ML-r2SCAN predicts that CoNi4Rh2Sc (space group P2/m) has a free-carrier plasma frequency of 4.2 eV.